A fitted model's guesses for known or invented materials (not calculations).

CsWTaO6 (Ima2, No. 46) / ML-r2SCAN / direction-averaged phonon thermal conductivity of the isotopically pure crystal at room temperature from the Boltzmann transport equation with r2SCAN 2.03 W m⁻¹ K⁻¹
Sr3TbRhO6 (P21/m), at 300 K / ML-r2SCAN / κL (isotopically pure) 4.7 W m⁻¹ K⁻¹
Al14Fe9B7O39F3 (P-1, No. 2), evaluated at temperature T = 300 K / ML-r²SCAN+U / κL (isotopically pure) 9.1 W m⁻¹ K⁻¹
LiSm2YTe5 (C2/m, No. 12) / ML-r²SCAN+rVV10 / direction-averaged phonon thermal conductivity of the isotopically pure crystal at room temperature from the Boltzmann transport equation with r2SCAN 1.78 W m⁻¹ K⁻¹